| Crystal | Theory | Remark | Effective work function of the metal on the dielectric [eV] |
|---|---|---|---|
| SiO2/Rh3Al interface | ML-r²SCAN | a learned potential made the glass; this method failed a lab check | 4.55 |
| TaY on amorphous HfO2 with 4.5 O/nm² between them | ML-r²SCAN | a learned potential made the glass; this method failed a lab check | 3.34 |
| crystalline MoC on amorphous HfSiO4 with 7 O/nm² between them | ML-r²SCAN | a learned potential made the glass; this method failed a lab check | 4.86 |
| ZrO2/HfRu interface, interfacial oxygen 7 nm⁻² | ML-r²SCAN | a learned potential made the glass; this method failed a lab check | 3.86 |